These calculated values have been blurred a little, so none is exact.

In approximate r2SCAN+rVV10 with HSE06 band edges, the ΔEv (SnSb2Te4 relative to Li2Se) associated with R-3m SnSb2Te4(0001) on Fm-3m Li2Se(111) is about 0.92 eV.
The approximate r²SCAN data give the maximum saddle-point energy of jumps in which the solute moves for vacancy-assisted diffusion of substitutional Ta on Ge sites in rutile germanium(IV) oxide (triply negative) as 3.5 eV.
Property: transition level (2+/0) above Ev; system: H at an interstitial site complexed with In replacing Zn (H_i–In_Zn) in zinc monoxide (ZnO); approximate r²SCAN value: about 1.66 eV.
Based on approximate r2SCAN+rVV10, the work of separation for GeTe(110) [Fm-3m] deposited on Lu2Ti2O7(110) [Fd-3m] is estimated at 0.8 J/m2.
Result for Sc replacing Zr complexed with Nb replacing Zr (Sc_Zr–Nb_Zr) in m-zirconium(IV) oxide, approximate PBE0 level, acceptor level (0/-) above Ev: about 4.1 eV.
In this work, the segregation energy at the most favourable site for Cu dissolved in Rh at 400 K at the approximate r²SCAN level is about -0.32 eV.
For the metastable acceptor level (0/-) above Ev of Li replacing Ga complexed with Ca replacing Ga (Li_Ga–Ca_Ga) in gallium mononitride (GaN) (remark: the host may rearrange around Ca_Ga–Li_Ga(0)), approximate r²SCAN yields 0.25 eV.
Approximate r²SCAN segregation energy at the most favourable site for carbon in hexagonal close-packed cobalt at 500 K: -0.59 eV.
Method: approximate r²SCAN; property: intergranular segregation free energy; structure: H dissolved in W at 700 K; value: -1.16 eV.
The entry for Fm-3m MgO(100) on R-3m CuGaO2(01-12) records the approximate r2SCAN+rVV10 with HSE06 band edges ΔEc (MgO relative to CuGaO2) as about 2.29 eV.
Using approximate r2SCAN+rVV10 with HSE06 band edges, we find that the hole barrier height for P-6m2 WN(0001) on Pnma BaCO3(100) (remark: this method failed a lab check: a barrier's change between two metals on one substrate) is 3.27 eV.
Evaluating the ΔSBH for electrons for Ga for Ge in plane 5 (site 3, with 1 Ge and 3 Si as neighbours) at a contact of amorphous Ti0.50(Si,Ge)0.50 on Si0.5Ge0.5, sample 4 with approximate HSE06+SOC gives about 0.68 eV.
The table lists the approximate r²SCAN transfer energy from bulk Si to bulk Si0.75Ge0.25 for magnesium occupying Ge or Si lattice sites at the interface of Si0.75Ge0.25 on (001)-oriented silicon (1.69×10¹⁴ cm⁻²) (remark: the alloy is an ordered stand-in) as about -0.38 eV.
For reference, the approximate HSE segregation energy from bulk GaN for the AlN/GaN(0001) heterojunction with an interfacial Cl interstitial (2.85×10¹⁴ cm⁻²) is -0.2 eV.
